Learned estimates of DFT results for materials that may not exist (not simulated directly).

According to ML-r²SCAN+rVV10, single-layer BiOI contacted by V(110) has an unrelaxed work of separation W<sub>sep</sub> of 1.0 J m⁻².
At the ML-r²SCAN+rVV10 level, Pd<sub>4</sub>As<sub>3</sub>Se<sub>5</sub> [R3] shows a B<sub>0</sub> of 102 GPa.
According to ML-DFT-HSE06, MgSnO2(OH)2 [Pm] has an estimated E<sub>g</sub> of 4.5 eV.
According to ML-DFT-r2SCAN, a neutral vacant cobalt site in cobalt platinum germanide (Co<sub>4</sub>Pt<sub>3</sub>Ge) [Im-3m] (Co-rich limit) has a formation energy E<sub>f</sub> of 0.7 eV.
At the ML-r²SCAN with HSE06 band edges level, Sc vacancy in ScOF [P4/nmm] (remark: further charges may be stable) shows a (1+/0) CTL above the VBM of 1.3 eV.
At the ML-RPBE level, the (10-10) Cd<sub>2</sub>Ge<sub>3</sub>O<sub>8</sub> surface [P6<sub>3</sub>mc] shows a RPBE adsorption energy of N of 2.6 eV.
At the ML-DFT-r2SCAN level, an isolated Au impurity in elemental rhodium (Rh) [P4<sub>1</sub>32] shows an enthalpy of solution from the pure element of 0.7 eV.
According to ML-r²SCAN+rVV10, La<sub>5</sub>TeO<sub>4</sub> [Immm] has a plasma frequency of 4.1 eV.